# Predictions of a model fitted to DFT for materials that may not exist

Formula  Symmetry  Case  Method  Result
AgZn$_{2}$ScTe$_{4}$  I$\bar{4}$, No. 82  temperature: 300  ML-r2SCAN+rVV10  mean lattice thermal conductivity with one isotope of each element at 300 K by the Boltzmann equation in r2SCAN 1.49 W/(m K)
KSn$_{2}$SbSe$_{6}$  P$\bar{3}$1m, No. 162  evaluated at temperature T = 300 K  ML-r2SCAN  isotopically pure lattice thermal conductivity 1.12 W/(m K)
Al$_{2}$InAs$_{2}$N  R3m, No. 160  -  ML-r2SCAN  mean lattice thermal conductivity with one isotope of each element at 300 K by the Boltzmann equation in r2SCAN 23.6 W/(m K)
Cs4K6Co3Se8  P212121  at 300 K  ML-r2SCAN  isotopically pure lattice thermal conductivity 0.39 W/(m K)
cadmium(II) selenide  Fm$\bar{3}$m, No. 225  -  ML-r2SCAN+rVV10  mean lattice thermal conductivity with one isotope of each element at 300 K by the Boltzmann equation in r2SCAN 2.61 W/(m K)
Mg4CaF10  I4/m  at 300 K  ML-r2SCAN  isotopically pure lattice thermal conductivity 6.4 W/(m K)
La$_{3}$ZrBi$_{3}$Sb$_{6}$O$_{26}$  P2$_{1}$2$_{1}$2$_{1}$, No. 19  evaluated at temperature T = 300 K  ML-r2SCAN  isotopically pure lattice thermal conductivity 1.82 W/(m K)
NaInGe$_{2}$O$_{6}$  P$\bar{4}$m2, No. 115  evaluated at temperature T = 300 K  ML-r2SCAN  isotopically pure lattice thermal conductivity 3.7 W/(m K)
B$_{2}$SbP  I$\bar{4}$2d, No. 122  -  ML-r2SCAN  mean lattice thermal conductivity with one isotope of each element at 300 K by the Boltzmann equation in r2SCAN 194 W/(m K)
ordered Mg$_{0.5}$Hg$_{0.5}$Te  Pca2$_{1}$, No. 29  evaluated at temperature T = 300 K  ML-r2SCAN+rVV10  isotopically pure lattice thermal conductivity 0.64 W/(m K)
H4C7Se3N7O3  P21/c  temperature: 300  ML-r2SCAN  mean lattice thermal conductivity with one isotope of each element at 300 K by the Boltzmann equation in r2SCAN 1.29 W/(m K)
Ca$_{4}$ScAl$_{3}$F$_{20}$  I$\bar{4}$2d, No. 122  -  ML-r2SCAN+rVV10  mean lattice thermal conductivity with one isotope of each element at 300 K by the Boltzmann equation in r2SCAN 1.94 W/(m K)
KMnMo$_{2}$O$_{8}$  P$\bar{1}$, No. 2  evaluated at temperature T = 300 K  ML-r2SCAN  isotopically pure lattice thermal conductivity 1.40 W/(m K)
MgTiN$_{2}$  Pnma, No. 62  evaluated at temperature T = 300 K  ML-r2SCAN  isotopically pure lattice thermal conductivity 19.5 W/(m K)
Sm3Sc7Ga9N21  P21/c  -  ML-r2SCAN  mean lattice thermal conductivity with one isotope of each element at 300 K by the Boltzmann equation in r2SCAN 3.7 W/(m K)
Ca$_{2}$CdAg$_{3}$F$_{15}$  P$\bar{1}$, No. 2  evaluated at temperature T = 300 K  ML-r2SCAN  isotopically pure lattice thermal conductivity 1.19 W/(m K)
Nb$_{8}$Zn$_{3}$GaBi$_{4}$Rh$_{8}$  Cm, No. 8  evaluated at temperature T = 300 K  ML-r2SCAN  isotopically pure lattice thermal conductivity 7.5 W/(m K)
Ba$_{7}$MgTe$_{7}$SeF$_{8}$  Cm, No. 8  evaluated at temperature T = 300 K  ML-r2SCAN+rVV10  isotopically pure lattice thermal conductivity 1.12 W/(m K)
TlAcTe$_{2}$  Fm$\bar{3}$m, No. 225  temperature: 300  ML-r2SCAN+rVV10  mean lattice thermal conductivity with one isotope of each element at 300 K by the Boltzmann equation in r2SCAN 1.08 W/(m K)
Y$_{2}$Lu$_{4}$Ti$_{2}$MnO$_{15}$  C2, No. 5  evaluated at temperature T = 300 K  ML-r2SCAN+U  isotopically pure lattice thermal conductivity 4.6 W/(m K)
ZrCoBiTeO$_{8}$  P2$_{1}$/m, No. 11  -  ML-r2SCAN  mean lattice thermal conductivity with one isotope of each element at 300 K by the Boltzmann equation in r2SCAN 3.6 W/(m K)
Li$_{6}$LaY$_{7}$Ag$_{2}$Se$_{4}$S$_{12}$  C2/m, No. 12  -  ML-r2SCAN  mean lattice thermal conductivity with one isotope of each element at 300 K by the Boltzmann equation in r2SCAN 1.25 W/(m K)
LiPbB5O10  P21/c  at 300 K  ML-r2SCAN  isotopically pure lattice thermal conductivity 2.91 W/(m K)
SrYbInS$_{4}$  Pnma, No. 62  evaluated at temperature T = 300 K  ML-r2SCAN+rVV10  isotopically pure lattice thermal conductivity 2.62 W/(m K)
Cs$_{2}$K$_{6}$VCoSe$_{7}$  P2, No. 3  evaluated at temperature T = 300 K  ML-r2SCAN  isotopically pure lattice thermal conductivity 0.42 W/(m K)
SrNi2(VO4)2  Cm  at 300 K  ML-r2SCAN+U  isotopically pure lattice thermal conductivity 2.00 W/(m K)
C$_{13}$H$_{9}$N$_{4}$S$_{3}$  P$\bar{1}$, No. 2  evaluated at temperature T = 300 K  ML-r2SCAN  isotopically pure lattice thermal conductivity 1.73 W/(m K)
Cs2Ti(IO3)6  R-3  at 300 K  ML-r2SCAN  isotopically pure lattice thermal conductivity 1.08 W/(m K)
BiAs$_{3}$S$_{6}$  P2$_{1}$/m, No. 11  evaluated at temperature T = 300 K  ML-r2SCAN  isotopically pure lattice thermal conductivity 0.91 W/(m K)
Y$_{2}$CoVN$_{4}$  P1, No. 1  temperature: 300  ML-r2SCAN  mean lattice thermal conductivity with one isotope of each element at 300 K by the Boltzmann equation in r2SCAN 7.1 W/(m K)
Ba2Sn(IO3)6  R-3  at 300 K  ML-r2SCAN  isotopically pure lattice thermal conductivity 1.29 W/(m K)
Ca$_{2}$V$_{2}$Zn$_{3}$FeTeO$_{18}$  C2/c, No. 15  evaluated at temperature T = 300 K  ML-r2SCAN+U  isotopically pure lattice thermal conductivity 1.69 W/(m K)